{"formula": "Al2ZrN2", "sg": "P-3m1", "case": "Vac_N (q = 0) defect, N-rich conditions", "xc": "ML-r2SCAN+D4", "defect formation energy [eV]": 3.39}
{"formula": "ordered CuSe0.25S0.75", "sg": "Pmn2_1", "case": "Vac_S (q = 0) defect, S-rich conditions", "xc": "ML-DFT-r2SCAN", "defect formation energy [eV]": 0.99}
{"formula": "Y8AgGe3Te4", "sg": "R-3m", "case": "Vac_Te (q = 0) defect, Te-rich conditions", "xc": "ML-r2SCAN+rVV10", "defect formation energy [eV]": 4.30}
{"formula": "Sc4TaRh5", "sg": "P4/mmm", "case": "Vac_Rh (q = 0) defect, Rh-rich conditions", "xc": "ML-DFT-r2SCAN", "defect formation energy [eV]": 1.87}
{"formula": "MnAl3Co5Sn3", "sg": "Amm2", "case": "neutral Sn vacancy, Sn-rich", "xc": "ML-DFT-r2SCAN", "defect formation energy [eV]": 1.51}
{"formula": "Y4Sc2O9", "sg": "P2_1/c", "case": "Vac_Y (q = 0) defect, Y-rich conditions", "xc": "ML-DFT-r2SCAN", "defect formation energy [eV]": 12.98}
{"formula": "ScIn7O12", "sg": "R-3", "case": "Vac_O (q = 0) defect, O-rich conditions", "xc": "ML-DFT-r2SCAN", "defect formation energy [eV]": 4.35}
{"formula": "Ir3Ta2C5", "sg": "R-3m", "case": "neutral C vacancy, C-rich", "xc": "ML-DFT-r2SCAN", "defect formation energy [eV]": -0.45}
{"formula": "ScMo2Al", "sg": "P4mm", "case": "Vac_Mo (q = 0) defect, Mo-rich conditions", "xc": "ML-DFT-r2SCAN", "defect formation energy [eV]": 2.32}
{"formula": "SrCaSn", "sg": "P6_3mc", "case": "Vac_Sn (q = 0) defect, Sn-rich conditions", "xc": "ML-DFT-r2SCAN", "defect formation energy [eV]": 3.27}
{"formula": "Ta2AuS", "sg": "P63/mmc", "case": "neutral Ta vacancy, Ta-rich", "xc": "ML-DFT-r2SCAN", "defect formation energy [eV]": 1.13}
{"formula": "MnSe (manganese selenide)", "sg": "P6_3mc", "case": "Vac_Se (q = 0) defect, Se-rich conditions", "xc": "ML-r2SCAN+rVV10", "defect formation energy [eV]": 4.23}
{"formula": "V12Ga3Ge", "sg": "Pmmm", "case": "Va_Ge (q = 0) defect, Ge-rich conditions", "xc": "ML-DFT-r2SCAN", "defect formation energy [eV]": 4.02}
{"formula": "Rh3Si4", "sg": "Pnma", "case": "neutral Rh vacancy, Rh-rich", "xc": "ML-DFT-r2SCAN", "defect formation energy [eV]": 3.03}
{"formula": "Ba2Pr3Cu4", "sg": "Immm", "case": "Vac_Cu (q = 0) defect, Cu-rich conditions", "xc": "ML-DFT-r2SCAN", "defect formation energy [eV]": 0.34}
{"formula": "ScInTeO6", "sg": "P42/mnm", "case": "neutral O vacancy, O-rich", "xc": "ML-DFT-r2SCAN", "defect formation energy [eV]": 3.12}
{"formula": "Mn3V3Cr2Te4S4", "sg": "P4", "case": "neutral Te vacancy, Te-rich", "xc": "ML-r2SCAN+rVV10", "defect formation energy [eV]": 2.49}
{"formula": "SrCaIr4", "sg": "P-6m2", "case": "neutral Ca vacancy, Ca-rich", "xc": "ML-DFT-r2SCAN", "defect formation energy [eV]": 3.47}
{"formula": "MnFe3In3GaO12", "sg": "Cmcm", "case": "Vac_O (q = 0) defect, O-rich conditions", "xc": "ML-r2SCAN+U", "defect formation energy [eV]": 3.67}
{"formula": "Sc3C2N", "sg": "P-3m1", "case": "Vac_N (q = 0) defect, N-rich conditions", "xc": "ML-DFT-r2SCAN", "defect formation energy [eV]": 3.53}
{"formula": "TlAl4Ag3", "sg": "Fmm2", "case": "neutral Tl vacancy, Tl-rich", "xc": "ML-DFT-r2SCAN", "defect formation energy [eV]": 0.46}
{"formula": "Nb6AuSb", "sg": "Pm-3", "case": "Vac_Sb (q = 0) defect, Sb-rich conditions", "xc": "ML-DFT-r2SCAN", "defect formation energy [eV]": 4.28}
{"formula": "SmCu(CN2)2", "sg": "R-3m", "case": "Vac_Cu (q = 0) defect, Cu-rich conditions", "xc": "ML-DFT-r2SCAN", "defect formation energy [eV]": 1.04}
{"formula": "K2TiMnCu2Te6", "sg": "P2_1/m", "case": "Vac_Cu (q = 0) defect, Cu-rich conditions", "xc": "ML-r2SCAN+rVV10", "defect formation energy [eV]": 0.66}
{"formula": "CsUOSe2", "sg": "P2_1/m", "case": "Vac_Se (q = 0) defect, Se-rich conditions", "xc": "ML-DFT-r2SCAN", "defect formation energy [eV]": 2.76}
{"formula": "Fe3Co", "sg": "P6_3/mmc", "case": "Vac_Fe (q = 0) defect, Fe-rich conditions", "xc": "ML-DFT-r2SCAN", "defect formation energy [eV]": 1.64}
{"formula": "Zn2BaP4", "sg": "Fdd2", "case": "neutral Ba vacancy, Ba-rich", "xc": "ML-r2SCAN+rVV10", "defect formation energy [eV]": 5.24}
{"formula": "Ca2Ni2As", "sg": "C2/c", "case": "neutral Ca vacancy, Ca-rich", "xc": "ML-DFT-r2SCAN", "defect formation energy [eV]": 2.10}
{"formula": "TiNb4Mo3", "sg": "P4mm", "case": "Vac_Nb (q = 0) defect, Nb-rich conditions", "xc": "ML-DFT-r2SCAN", "defect formation energy [eV]": 3.14}
{"formula": "TlSr2RhNb2O9", "sg": "P-3m1", "case": "Vac_O (q = 0) defect, O-rich conditions", "xc": "ML-DFT-r2SCAN", "defect formation energy [eV]": 4.18}
{"formula": "ZnSnTe", "sg": "P2_13", "case": "Vac_Zn (q = 0) defect, Zn-rich conditions", "xc": "ML-r2SCAN+rVV10", "defect formation energy [eV]": 0.51}
{"formula": "Zr15PoO32", "sg": "P1", "case": "Vac_O (q = 0) defect, O-rich conditions", "xc": "ML-DFT-r2SCAN", "defect formation energy [eV]": 4.09}